Estimated by a model fitted to DFT

## LiZnP(110) (F-43m) deposited on PtO2(100) (Pnnm)
ML-r²SCAN+rVV10 results
W_sep: 2.34 J m-2

## NbC(100) (Fm-3m) deposited on Tc(10-11) (P63/mmc)
ML-r²SCAN+rVV10 results
W_sep: 3.98 J m-2

## I41md NbP(001) on Fm-3m NaF(100)
ML-r²SCAN+rVV10 results
remark: this method failed a lab check: work of separation
W_sep: 1.2 J m-2

## YRh2(110) (Fd-3m) deposited on HfO2(110) (Fm-3m)
ML-r²SCAN+rVV10 results
remark: this method failed a lab check: work of separation
W_sep: 2.43 J m-2

## Ta2Se(001) (P4/nmm) deposited on MoO3(100) (Pnma)
ML-r²SCAN+rVV10 results
remark: this method failed a lab check: work of separation
W_sep: 0.41 J m-2

## Fm-3m YB12(110) on Pnma Ru2Si(010)
ML-r²SCAN+rVV10 results
W_sep: 4.44 J m-2

## LiTl(110) (Pm-3m) deposited on HfIr3(111) (Pm-3m)
ML-r²SCAN+rVV10 results
W_sep: 2.77 J m-2

## Na(110) (Im-3m) deposited on Y2Ti2O7(110) (Fd-3m)
ML-r²SCAN+rVV10 results
remark: this method failed a lab check: work of separation
W_sep: 0.85 J m-2

## Sb(0001) (R-3m) deposited on TiB2(10-11) (P6/mmm)
ML-r²SCAN+rVV10 results
W_sep: 1.1 J m-2

## CuAlO2(10-10) (P63/mmc) deposited on SrTiO3(100) (Pm-3m)
ML-r²SCAN+rVV10 results
W_sep: 0.93 J m-2

## CaGa2As2(10-14) (R-3m) deposited on Ba2PCl(0001) (R-3m)
ML-r²SCAN+rVV10 results
W_sep: 0.46 J m-2

## TaN(100) (Fm-3m) deposited on PrOI(001) (P4/nmm)
ML-r²SCAN+rVV10 results
remark: this method failed a lab check: work of separation
W_sep: 0.37 J m-2

## P42/mnm CrO2(101) on P63mc ZnO(10-10)
ML-r²SCAN+rVV10 results
remark: this method failed a lab check: work of separation
W_sep: 1.32 J m-2

## SrIn2P2(0001) (P63/mmc) deposited on CaIn2P2(0001) (P63/mmc)
ML-r²SCAN+rVV10 results
W_sep: 2.79 J m-2

## CuAl2(211) (I4/mcm) deposited on Ta2Ni(101) (I4/mcm)
ML-r²SCAN+rVV10 results
W_sep: 4.38 J m-2

## Cu3Al(021) (Pmmn) deposited on NbAs2(10-1) (C2/m)
ML-r²SCAN+rVV10 results
W_sep: 2.01 J m-2